formula, theory, remark, threshold-voltage change (ΔVTH) [V]
a-SiO2/a-HfO2 interface with Cs–Tl oxide interlayer (cation ratio 50:50), ML-DFT (r2SCAN), a learned potential made the glass; this method failed a lab check; the HfO2 is largely crystalline, -1.722
a-SiO2/a-HfO2 interface with Mg–Te oxide interlayer (cation ratio 75:25), ML-DFT (r2SCAN), a learned potential made the glass; this method failed a lab check; the HfO2 is largely crystalline, -0.400
a-SiO2/a-HfO2 interface with V–Y oxide interlayer (cation ratio 75:25), ML-DFT (r2SCAN), a learned potential made the glass; this method failed a lab check; the HfO2 is largely crystalline, -0.224
a-SiO2/a-HfO2 interface with Yb–B oxide interlayer (cation ratio 75:25), ML-DFT (r2SCAN), a learned potential made the glass; this method failed a lab check; the HfO2 is largely crystalline, -0.228
amorphous SiO2/HfO2 with an oxide layer of 75% Pr and 25% Pb, ML-DFT (r2SCAN), a learned potential made the glass; this method failed a lab check; the HfO2 is largely crystalline, -0.717
a-SiO2/a-HfO2 interface with Y–In oxide interlayer (cation ratio 75:25), ML-DFT (r2SCAN), a learned potential made the glass; this method failed a lab check; the HfO2 is largely crystalline, -0.330
amorphous SiO2/HfO2 with an oxide layer of Zr, ML-DFT (r2SCAN), a learned potential made the glass; this method failed a lab check; the HfO2 is largely crystalline, -0.091
a-SiO2/a-HfO2 interface with Te–Mg oxide interlayer (cation ratio 75:25), ML-DFT (r2SCAN), a learned potential made the glass; this method failed a lab check; the HfO2 is largely crystalline, -0.727
a-SiO2/a-HfO2 interface with Cs–Pr oxide interlayer (cation ratio 75:25), ML-DFT (r2SCAN), a learned potential made the glass; this method failed a lab check; the HfO2 is largely crystalline, -1.847
a-SiO2/a-HfO2 interface with Dy–Y oxide interlayer (cation ratio 50:50), ML-DFT (r2SCAN), a learned potential made the glass; this method failed a lab check; the HfO2 is largely crystalline, -0.390
a-SiO2/a-HfO2 interface with Pr–Zn oxide interlayer (cation ratio 75:25), ML-DFT (r2SCAN), a learned potential made the glass; this method failed a lab check; the HfO2 is largely crystalline, -0.576
a-SiO2/a-HfO2 interface with Al–Pr oxide interlayer (cation ratio 75:25), ML-DFT (r2SCAN), a learned potential made the glass; this method failed a lab check; the HfO2 is largely crystalline, -0.139
a-SiO2/a-HfO2 interface with Ge–Zr oxide interlayer (cation ratio 50:50), ML-DFT (r2SCAN), a learned potential made the glass; this method failed a lab check; the HfO2 is largely crystalline, -0.083
amorphous SiO2/HfO2 with an oxide layer of 75% Ag and 25% B, ML-DFT (r2SCAN), a learned potential made the glass; this method failed a lab check; the HfO2 is largely crystalline, -0.871
amorphous SiO2/HfO2 with an oxide layer of 50% Ac and 50% Te, ML-DFT (r2SCAN), a learned potential made the glass; this method failed a lab check; the HfO2 is largely crystalline, -0.660
a-SiO2/a-HfO2 interface with Ge–Al oxide interlayer (cation ratio 75:25), ML-DFT (r2SCAN), a learned potential made the glass; this method failed a lab check; the HfO2 is largely crystalline, 0.022
a-SiO2/a-HfO2 interface with P–Sr oxide interlayer (cation ratio 75:25), ML-DFT (r2SCAN), a learned potential made the glass; this method failed a lab check; the HfO2 is largely crystalline, -0.615
a-SiO2/a-HfO2 interface with In–Y oxide interlayer (cation ratio 50:50), ML-DFT (r2SCAN), a learned potential made the glass; this method failed a lab check; the HfO2 is largely crystalline, -0.263
a-SiO2/a-HfO2 interface with Lu–Nd oxide interlayer (cation ratio 50:50), ML-DFT (r2SCAN), a learned potential made the glass; this method failed a lab check; the HfO2 is largely crystalline, -0.415
a-SiO2/a-HfO2 interface with Mo–Ca oxide interlayer (cation ratio 75:25), ML-DFT (r2SCAN), a learned potential made the glass; this method failed a lab check; the HfO2 is largely crystalline, -0.419
a-SiO2/a-HfO2 interface with Ce–Y oxide interlayer (cation ratio 50:50), ML-DFT (r2SCAN), a learned potential made the glass; this method failed a lab check; the HfO2 is largely crystalline, -0.450
a-SiO2/a-HfO2 interface with Ti–Ce oxide interlayer (cation ratio 75:25), ML-DFT (r2SCAN), a learned potential made the glass; this method failed a lab check; the HfO2 is largely crystalline, -0.299
amorphous SiO2/HfO2 with an oxide layer of 50% Ba and 50% Gd, ML-DFT (r2SCAN), a learned potential made the glass; this method failed a lab check; the HfO2 is largely crystalline, -0.970
amorphous SiO2/HfO2 with an oxide layer of 75% Sn and 25% Ca, ML-DFT (r2SCAN), a learned potential made the glass; this method failed a lab check; the HfO2 is largely crystalline, -0.253